# A fitted model's guesses for possibly hypothetical materials (not calculations)

With ML-r2SCAN, we obtain for orthorhombic CoFeSi₈Sn₈ (Immm) a predicted bandgap of 0.00 eV. Calculations on orthorhombic As₁₁Na₉Zn₁₂ (Fmmm) with ML-r2SCAN and r2SCAN+rVV10 yield a clamped-ion dielectric permittivity ε(∞) of 10.7. With ML-r2SCAN+rVV10 with HSE06 band edges, we obtain for CaTa₄O₁₁(112̄0) [P6₃22] contacted by Cs(111) [Im3̄m] (remark: this method failed a lab check) a φ_Bn of 0.53 eV. With ML-r2SCAN+rVV10, we obtain for non-crystalline lithium boron oxide (Li₀.₆₉B₀.₃₁O₀.₈₁) (remark: a learned potential made the glass) an energy of formation of -2.46 eV atom⁻¹.